Learned estimates of DFT results for possibly hypothetical materials (not first-principles results).

1. Ra<sub>2</sub>WO<sub>5</sub> in No. 1: ML-HSE06 estimated E<sub>gap</sub> 4.29 eV
2. Na4Hf3Be8 in Im-3m: ML-HSE06 estimated E<sub>gap</sub> 0.00 eV
3. Sn<sub>2</sub>AuI<sub>7</sub> in No. 2: ML-HSE06 estimated E<sub>gap</sub> 1.40 eV
4. RbBa<sub>15</sub>MgCd<sub>3</sub>Sb<sub>12</sub> in No. 3: ML-HSE06 estimated E<sub>gap</sub> 0.07 eV
5. MgWC<sub>2</sub> in No. 166: ML-HSE06 estimated E<sub>gap</sub> 0.00 eV
6. CaLaCrO<sub>4</sub>F<sub>3</sub> in No. 9: ML-DD-r2SCANH with spin-orbit coupling estimated E<sub>gap</sub> 6.10 eV
7. CuGaZrTe<sub>3</sub> in No. 11: ML-HSE06 estimated E<sub>gap</sub> 0.24 eV
8. BaAg<sub>2</sub>CuF<sub>6</sub> in No. 14: ML-HSE06 estimated E<sub>gap</sub> 3.82 eV
9. Sb<sub>4</sub>SSe<sub>5</sub> in No. 26: ML-HSE06 estimated E<sub>gap</sub> 1.30 eV
10. YLuSe2ICl in I-42m: ML-HSE06 estimated E<sub>gap</sub> 2.96 eV
11. Na<sub>3</sub>Y<sub>2</sub>InF<sub>12</sub> in No. 15: ML-G0W0 with spin-orbit coupling estimated E<sub>gap</sub> 9.91 eV
12. CaSmNiMnO<sub>6</sub> in No. 7: ML-HSE06 (remark: 4f levels left out) estimated E<sub>gap</sub> 0.54 eV
13. Pb3TiO5 in P4/nmm: ML-HSE06 estimated E<sub>gap</sub> 2.75 eV
14. AsSe<sub>2</sub> in No. 5: ML-DD-RSH-CAM with spin-orbit coupling estimated E<sub>gap</sub> 1.81 eV
15. Ra2AgIr3Ge12 in C2/m: ML-HSE06 estimated E<sub>gap</sub> 0.00 eV
16. KGaAlAsTe<sub>2</sub> in No. 17: ML-HSE06+D3 estimated E<sub>gap</sub> 1.63 eV
17. Be<sub>4</sub>AgBiTe<sub>3</sub>Se<sub>3</sub> in No. 2: ML-HSE06 estimated E<sub>gap</sub> 1.48 eV
18. H<sub>20</sub>C<sub>10</sub>Se<sub>2</sub>S<sub>3</sub>N<sub>20</sub> in No. 33: ML-HSE06 estimated E<sub>gap</sub> 3.65 eV
19. LiTaWN<sub>4</sub> in No. 2: ML-HSE06 estimated E<sub>gap</sub> 2.31 eV
20. InSiCN in No. 156: ML-HSE06 estimated E<sub>gap</sub> 2.37 eV
21. CsInP<sub>2</sub>Se<sub>7</sub> in No. 5: ML-HSE06 estimated E<sub>gap</sub> 2.24 eV
22. RaCa<sub>2</sub>Nb<sub>6</sub>O<sub>18</sub> in No. 41: ML-evGW0 estimated E<sub>gap</sub> 3.94 eV
23. Ni<sub>2</sub>Rh<sub>2</sub>O<sub>5</sub> in No. 53: ML-HSE06 estimated E<sub>gap</sub> 2.63 eV
24. As<sub>25</sub>FeO<sub>39</sub> in No. 146: ML-HSE06 estimated E<sub>gap</sub> 3.21 eV
25. RbTc2F11 in Ibam: ML-HSE06 estimated E<sub>gap</sub> 2.06 eV
26. MgAlVS<sub>4</sub> in No. 9: an ML model of an optimally tuned hybrid with spin-orbit coupling estimated E<sub>gap</sub> 1.99 eV
27. FrGa(SO<sub>4</sub>)<sub>2</sub> in No. 2: ML-HSE06 estimated E<sub>gap</sub> 6.71 eV
28. InFeSc<sub>2</sub>O<sub>6</sub> in No. 8: ML-DD-r2SCANH with spin-orbit coupling estimated E<sub>gap</sub> 4.41 eV
29. La<sub>2</sub>Mg<sub>3</sub>H<sub>4</sub>Se<sub>2</sub>S<sub>2</sub> in No. 1: ML-HSE06+D3 estimated E<sub>gap</sub> 3.08 eV
30. Sr<sub>5</sub>(AsO<sub>4</sub>)<sub>3</sub>Cl in No. 176: ML-HSE06 estimated E<sub>gap</sub> 5.94 eV
31. Cs<sub>4</sub>NaH<sub>5</sub> in No. 166: ML-HSE06 estimated E<sub>gap</sub> 3.25 eV
32. Mg<sub>2</sub>Cd<sub>9</sub>Ga<sub>3</sub>Sb<sub>3</sub>Te<sub>11</sub> in No. 14: ML-evGW0 estimated E<sub>gap</sub> 1.55 eV